Task: estimate the ML-r2SCAN meta-GGA result for Ca$_2$AsN$_3$ (space group C2/m).
Answer: shear modulus 68 GPa

Q: What does ML-r2SCAN+rVV10 give for the (0 1 0) face of HfTe$_2$I$_2$ (space group C2/m)?
A: The VBM depth below vacuum is 5.35 eV.

Q: What does ML-r2SCAN meta-GGA give for NiCo3In3S5 (space group R-3m)?
A: The plasma energy ħω_p is 1.57 eV.

Task: estimate the ML-r2SCAN+rVV10 result for amorphous Ge50Si10Te30S10 (remark: a learned potential made the glass).
Answer: E 39.9 GPa

Q: What does ML-r2SCAN+D3 give for As51S8Se29Te12 glass (remark: a learned potential made the glass)?
A: The E$_{form}$ is 0.03 eV per atom.

Task: estimate the ML-r2SCAN+rVV10 with HSE06 band edges result for the interface between Ta (110) and olivine-type BeAl$_2$O$_4$ (101).
Answer: n-type SBH 3.99 eV

Task: estimate the ML-r2SCAN on a learned potential's paths result for beryllium diffusing interstitially in NbPtBe (space group Pnma) (path: the easiest).
Answer: migration barrier 0.77 eV

Task: estimate the ML-r2SCAN meta-GGA result for the (0 0 1) face of MgPd$_4$Au$_4$ (space group I4/mmm).
Answer: surface energy per unit area 1.32 J/m²

Q: What does ML-r2SCAN meta-GGA give for the (1 1 1) face of SrRu$_2$Co$_{10}$ (space group Cmcm)?
A: The work function is 3.53 eV.

Task: estimate the ML-r2SCAN+rVV10 with HSE06 band edges result for ErSb (100) (Fm$\bar{3}$m) on top of Ba$_4$As$_2$O (001) (I4/mmm) (remark: this method failed a lab check; 4f levels left out).
Answer: n-type SBH 0.42 eV

Q: What does ML-r2SCAN with HSE06 band edges give for the ZnO (10$\bar{1}$0)/IrSi interface (remark: this method failed a lab check)?
A: The n-type SBH is -0.06 eV.

Q: What does ML-r2SCAN+U and HSE06 give for Ca$_2$Ti$_4$W$_3$O$_{15}$ (space group Cm)?
A: The clamped-ion dielectric permittivity ε(∞) is 6.25.

Task: estimate the ML-r2SCAN+U result for Ca$_2$MnInO$_5$ (space group P2$_1$).
Answer: enthalpy of formation -2.56 eV per atom

Task: estimate the ML-r2SCAN meta-GGA result for the (1 0 $\bar{1}$) face of Sr$_4$Ta$_4$O$_{13}$(O$_2$) (space group P2$_1$).
Answer: surface energy per unit area 1.01 J/m²

Task: estimate the ML-HSE06 hybrid DFT result for amorphous Al–Sr–Te–O (18 at.% Al, 16.8 at.% Sr, 7.1 at.% Te and 58.1 at.% O) (remark: a learned potential made the glass).
Answer: estimated bandgap energy with band tails included 4.35 eV

Task: estimate the ML-r2SCAN+rVV10 result for Ge$_2$PbCO$_7$ (space group Fmmm).
Answer: enthalpy of formation -1.57 eV per atom